{"compound": "Rh6TeO12", "space_group": "P-31c", "system": "(0001) surface", "method": "ML-DFT-r2SCAN", "specific surface energy [J/m2]": 1.11}
{"compound": "BrCl14In2RuTe2", "space_group": "No. 156", "method": "ML-r2SCAN+rVV10", "E_f [eV/atom]": -0.95}